Surrogate-model predictions

P4/mbm Ta3B2(110) on a Pnnm In4Te3(010) substrate was studied in estimated r2SCAN+rVV10 (remark: this method failed a lab check: work of separation), where its work of separation equals 1.4 J/m2.

Pm-3m LaPd3(110) on Pbam Y4C5(010) was studied in estimated r2SCAN+rVV10, where its work of separation equals 2.9 J/m2.

Within estimated r2SCAN+rVV10, P63/mmc PdTe(10-10) on Pnma Sb2Se3(100) (remark: this method failed a lab check: work of separation) is found to have a work of separation of 0.4 J/m2.

Within estimated r2SCAN+rVV10, Fm-3m CaF2(111) on a R-3 La4Ti3O12(0001) substrate is found to have a work of separation of 0.6 J/m2.

Pm-3m TmAu(111) on a Cmcm YSi(010) substrate was studied in estimated r2SCAN+rVV10, where its work of separation equals 2.1 J/m2.

Within estimated r2SCAN+rVV10, P63/mmc K3Sb(10-10) on a P-4m2 AlInAs2(100) [zincblende (110)] substrate is found to have a work of separation of 0.4 J/m2.

Within estimated r2SCAN+rVV10, Pm-3m TiIr3(100) on P63/mmc Ti2InN(0001) is found to have a work of separation of 6.7 J/m2.

R-3 CaSnO3(0001) on a R-3 Te4O9(0001) substrate was studied in estimated r2SCAN+rVV10, where its work of separation equals 0.9 J/m2.

Pnnm Zr2Se(100) on I4/mmm BaO2(001) was studied in estimated r2SCAN+rVV10 (remark: this method failed a lab check: work of separation), where its work of separation equals 2.2 J/m2.

Pnma NiGe(001) on a Pm-3n V3Si(100) substrate was studied in estimated r2SCAN+rVV10, where its work of separation equals 3.6 J/m2.

Pm-3m VTc(100) on an I4/m Ta4N5(001) substrate was studied in estimated r2SCAN+rVV10, where its work of separation equals 5.5 J/m2.

Fm-3m TbAs(100) on a Pbcn FeAl3Si2(001) substrate was studied in estimated r2SCAN+rVV10, where its work of separation equals 1.9 J/m2.